# Learned estimates of DFT results for known or invented materials (not simulated directly)

ML-r2SCAN+rVV10 with HSE06 band edges run on F-43m ZnSe(110) on Cmc21 BaZnF4(110) finished: valence band offset Ev(ZnSe) − Ev(BaZnF₄) = 3.43 eV